Machine-learning estimates, not calculations

{"compound": "rutile TiO2", "space_group": "#136", "system": "(F_O–N_O) defect complex", "method": "estimated HSE06", "remark": "shallow levels aren't counted", "transition level below conduction band (+6/+5) [eV]": 1.9}
{"compound": "wurtzite GaN", "space_group": "#186", "system": "(Mn_i–O_i) defect complex", "method": "estimated HSE06", "remark": "shallow levels aren't counted", "transition level below conduction band (+3/+2) [eV]": 2.59}
{"compound": "wurtzite AlN", "space_group": "P63mc", "system": "Br on N's site next to Si on N's site", "method": "estimated HSE06", "remark": "shallow levels aren't counted", "transition level below conduction band (+4/+3) [eV]": 5.22}
{"compound": "zinc blende GaP", "space_group": "#216", "system": "(Be_Ga–Re_Ga) defect complex", "method": "ML-predicted HSE06", "remark": "shallow levels aren't counted", "transition level below conduction band (-1/-2) [eV]": 0.04}
{"compound": "monoclinic Ga2O3", "system": "(Sc_Ga–Cr_i) defect complex", "method": "ML-HSE06", "remark": "shallow levels aren't counted", "transition level below conduction band (+2/+1) [eV]": 1.44}
{"compound": "hexagonal La2O3", "system": "(B_La–Co_i) defect complex", "method": "estimated HSE06", "remark": "shallow levels aren't counted", "transition level below conduction band (+4/+3) [eV]": 5.02}
{"compound": "h-BN", "space_group": "P63/mmc", "system": "Li on B's site next to interstitial Fe", "method": "estimated HSE06", "remark": "shallow levels aren't counted", "transition level below conduction band (0/-1) [eV]": 3.09}
{"compound": "B1 MgO", "system": "(Ba_Mg–Li_Mg) defect complex", "method": "ML-estimated HSE06", "remark": "shallow levels aren't counted", "transition level below conduction band (0/-1) [eV]": 5.29}